Task: estimate the ML-r2SCAN+D4 result for the (0001) surface of trigonal ordered Cs0.5Rb1.5Cl (P-3m1).
Answer: surface energy σ 0.1 J m⁻²

Q: What does an ML model of the study of a defect (r2SCAN, against HSE06's band edges) give for Cl in an interstitial position in monoclinic magnesium dimolybdate (MgMo2O7) (P2_1/c) (remark: further charges may be stable)?
A: The defect formation energy at mid-gap under the most favorable growth conditions is 2.2 eV.